ML estimates for real and hypothetical materials (not simulated directly):

compound	space group	case	functional	remark	result
BeZnSi2Sb4	I-4	As_Si	ML-hybrid DFT (HSE06)	further charges may be stable	ε(1+/0) − Ev 0.7 eV
CuInGaO4	P21/m	-	ML-DFT (r2SCAN)	-	electron effective mass 1.3 m_0
AgTiPS5	P-1	-	ML-r²SCAN+rVV10	-	compression modulus 23 GPa
AgCu15Mo8O32	C2	P_O	ML-DD-RSH-CAM	further charges may be stable	ε(0/1-) − Ev 1.7 eV
Zr2O(PO4)2	Cmce	N_O	ML-hybrid DFT (HSE06)	further charges may be stable	ε(1+/0) − Ev 1.2 eV
Ca6Ti4Zn2Ni3Rh9	Cmm2	-	ML-DFT (r2SCAN)	-	ωp 2.6 eV
AlHfSiLaON glass (26.5 at.% Al, 4.7 at.% Hf, 4.7 at.% Si, 3.1 at.% La, 56.7 at.% O and 4.3 at.% N)	-	-	ML-r²SCAN+rVV10	a learned potential made the glass	Young modulus 136 GPa
Bi	R-3m	dilute Ru solute	ML-r²SCAN+rVV10	-	impurity solution energy relative to its pure element 2.4 eV
Mn4Ni15Zn	C2/m	-	ML-DFT (r2SCAN)	-	estimated band gap Eg 0.0 eV
LiHoW2S8	P2/c	-	ML-DFT (r2SCAN)	without LO-TO splitting	highest Γ-point phonon frequency 501 1/cm
BaMn2Co4As4	I4/mmm	-	ML-DFT (r2SCAN)	-	ωp 2.4 eV
Te-Ge-As glass (23 at.% Ge and 17 at.% As, balance Te)	-	-	ML-r²SCAN with HSE06's shift	a learned potential made the glass; this method failed a lab check	estimated Tauc-plot optical bandgap 0.6 eV
TiSn7O16	Immm	Sb on Sn's site	an ML model of the study of a defect (r²SCAN, against HSE06's band edges)	further charges may be stable	E_f(defect) at EF = (EV + EC)/2 for the most favorable chemical potentials -1.3 eV
RuW/amorphous SiO2 stack	-	-	ML-DFT (r2SCAN)	a learned potential made the glass; this method failed a lab check	effective gate work function φm,eff 4.2 eV
CrVO4-type InVO4(010) on orthorhombic Cs2Se3(110)	-	-	ML-r²SCAN+rVV10	this method failed a lab check	ideal work of separation 0.6 J/m^2
TeO2	P41212	(101) surface	ML-DFT (r2SCAN)	-	surface formation energy 0.4 J/m^2